ML estimates for possibly hypothetical materials.

Q: What does ML-r²SCAN give for crystalline Zr3TiN4 on Al2O3 (remark: a learned potential made the glass; this method failed a lab check)?
A: The WF_eff is 3.13 eV.

Task: estimate the ML-r²SCAN result for Nb3Zr on Al2O3 (remark: a learned potential made the glass; this method failed a lab check).
Answer: WF_eff 3.77 eV

Q: What does ML-r²SCAN give for BeCa on HfO2 (remark: a learned potential made the glass; this method failed a lab check)?
A: The WF_eff is 3.24 eV.

Task: estimate the ML-r²SCAN result for crystalline Tl3TaN4 on HfO2 (remark: a learned potential made the glass; this method failed a lab check).
Answer: WF_eff 4.18 eV

Task: estimate the ML-r²SCAN result for crystalline Zr3Ti on ZrO2 (remark: a learned potential made the glass; this method failed a lab check).
Answer: WF_eff 3.58 eV

Task: estimate the ML-r²SCAN result for crystalline WZrN2 on ZrO2 (remark: a learned potential made the glass; this method failed a lab check).
Answer: WF_eff 4.16 eV

Q: What does ML-r²SCAN give for crystalline V3AlN4 on ZrO2 (remark: a learned potential made the glass; this method failed a lab check)?
A: The WF_eff is 3.71 eV.

Task: estimate the ML-r²SCAN result for largely disordered SrMo on Al2O3, with 4.5 O/nm² at the interface (remark: a learned potential made the glass; this method failed a lab check).
Answer: WF_eff 3.05 eV

Task: estimate the ML-r²SCAN result for crystalline IrNi on amorphous HfSiO4 with 7 O/nm² between them (remark: a learned potential made the glass; this method failed a lab check).
Answer: WF_eff 6.22 eV

Task: estimate the ML-r²SCAN result for LaSr on amorphous ZrO2 (remark: a learned potential made the glass; this method failed a lab check).
Answer: WF_eff 3.55 eV

Task: estimate the ML-r²SCAN result for Os3Au on ZrO2 (remark: a learned potential made the glass; this method failed a lab check).
Answer: WF_eff 4.58 eV

Q: What does ML-r²SCAN give for Mo3Ba on SiO2 (remark: a learned potential made the glass; this method failed a lab check)?
A: The WF_eff is 2.94 eV.

Task: estimate the ML-r²SCAN result for Lu3Cu on amorphous ZrO2 with 7 O/nm² between them (remark: a learned potential made the glass; this method failed a lab check).
Answer: WF_eff 3.51 eV

Task: estimate the ML-r²SCAN result for Mn3Tc on ZrO2 (remark: a learned potential made the glass; this method failed a lab check).
Answer: WF_eff 4.21 eV

Q: What does ML-r²SCAN give for Ga3Ru on ZrO2 (remark: a learned potential made the glass; this method failed a lab check)?
A: The WF_eff is 3.86 eV.

Q: What does ML-r²SCAN give for AlLa on Al2O3 (remark: a learned potential made the glass; this method failed a lab check)?
A: The WF_eff is 3.37 eV.